crystal; space group; case; functional; result
cubic Na6V5InGa2O20; Ia-3d; neutral missing oxygen atom, O-rich; ML-r²SCAN+U; E_f 4.6 eV
orthorhombic SrPtZn2; Cmcm; (010) surface; ML-r²SCAN; workfunction 2.3 eV